compound, space group, theory, elastic constant C13 [GPa]
Ga3Pt4K2Si, P-4m2, ML-DFT-r2SCAN, 70
Sr2NiRu3Si2, P4mm, ML-DFT-r2SCAN, 35